AgMg (110) on top of NbSi$_2$ (11$\bar{2}$1) / ML-r2SCAN+rVV10 (remark: this method failed a lab check) / work of separation: 2.1 J m⁻²
CY (Pna2$_1$, #33), (210) surface / ML-RPBE / O adsorption energy (RPBE): -2.7 eV
BaMo$_2$O$_{10}$P$_2$ (P1, #1) / ML-HSE06 / clamped-ion dielectric permittivity ε(∞): 3.9
Sr (111) on top of CaO (001) / ML-r2SCAN+rVV10 (remark: this method failed a lab check) / work of separation: 0.4 J m⁻²
Mg$_3$Co electrode on amorphous Al$_2$O$_3$ / ML-r2SCAN (remark: a learned potential made the glass; this method failed a lab check) / Φ$_m$,eff: 3.3 eV
GaO$_6$ScTe (P$\bar{3}$1c, #163), neutral O monovacancy, O-rich / ML-r2SCAN / ΔE$_f$: 3.1 eV
CsF$_6$MgY (P3, #143) / ML-PBE0 / clamped-ion dielectric permittivity ε(∞): 2.0
RbAlTe2 (R-3m), (10-14) surface / ML-r2SCAN+rVV10 / E$_{vac}$ − E$_{VBM}$: 4.4 eV
a-SiO$_2$–MgO–Al$_2$O$_3$ (48.6 mol% SiO$_2$, 43.2 mol% MgO, 8.1 mol% Al$_2$O$_3$) / ML-HSE06 (remark: a learned potential made the glass) / predicted band gap (tail states included): 5.4 eV
B$_8$Pb$_2$Zr$_5$ (P$\bar{6}$m2, #187) / ML-r2SCAN / shear modulus: 93 GPa
KSi2Te2 (I4/mmm), (105) surface / ML-r2SCAN+rVV10 / electron work function: 3.7 eV
GaO$_{32}$Sb$_8$Sc$_7$ (I$\bar{4}$2m, #121) / ML-G0W0 with spin-orbit coupling / predicted bandgap energy: 4.8 eV